Machine-learning estimates, not calculations

ML-HSE06 predicts that the first-neighbour pair formed by one Mg atom in place of a host Hf atom and an extra Co atom between lattice sites in o-HfO2 (Pca21) (remark: shallow levels aren't counted) has a transition level above valence band (+3/+1) of 0.63 eV.

surrogate HSE06 predicts that Be at an interstitial site immediately neighbouring Ge on the Ga sublattice in wurtzite GaN (P63mc) has a neutral binding energy of 0 eV.

ML-HSE06 gives the Sc_Al-Si_Al pair in θ-Al2O3 a complex binding energy for total charge -1 of 0.63 eV.

estimated HSE06 gives the Be_Si-O_Si complex in 4H-SiC (remark: shallow levels aren't counted) a ε(+1/0) referenced to the valence band edge of 0.28 eV.